Rough figures, taken from calculations and perturbed at random.

Approximate DFT-r2SCAN puts the minimum computed energy of the pair at 4.45 Å relative to the pair at its shortest separation (total charge -2) for a pair made of a Ti-for-Hf substitution and a C-for-O substitution in monoclinic HfO2 at about 0.61 eV.
The approximate DFT-r2SCAN minimum computed energy of the pair at 3.64 Å relative to the pair at its shortest separation (total charge -1) for a pair made of a Hf-for-Ga substitution and a C-for-O substitution in monoclinic Ga2O3 is about -0.09 eV.
The predicted minimum computed energy of the pair at 4.37 Å relative to the pair at its shortest separation (total charge +2) for a pair made of a Si-for-Al substitution and a Ge-for-Al substitution in AlN, using approximate DFT-r2SCAN, is about -0.06 eV.
The minimum computed energy of the pair at 3.11 Å relative to the pair at its shortest separation (total charge -1) for a pair made of a Ti-for-Si substitution and a C-for-N substitution in beta-Si3N4, according to approximate DFT-r2SCAN, is about -0.6 eV.
The approximate DFT-r2SCAN number for the minimum computed energy of the pair at 4.71 Å relative to the pair at its shortest separation (total charge +1) of a pair made of a C substitutional and a Bi substitutional in Ge is 0.07 eV.
Result for a pair made of a C-for-B substitution and a C-for-B substitution in c-BN, approximate DFT-r2SCAN level, minimum computed energy of the pair at 3.61 Å relative to the pair at its shortest separation (total charge +2): about -0.08 eV.
At the approximate DFT-r2SCAN level, the minimum computed energy of the pair at 4.56 Å relative to the pair at its shortest separation (total charge -3) for a pair made of the Zr vacancy and a Ta-for-Zr substitution in m-ZrO2 is about 0.62 eV.
With approximate DFT-r2SCAN, the minimum computed energy of the pair at 4.47 Å relative to the pair at its shortest separation (total charge -2) for a pair made of a Ge-for-Zr substitution and a C-for-O substitution in monoclinic ZrO2 is about 1.51 eV.
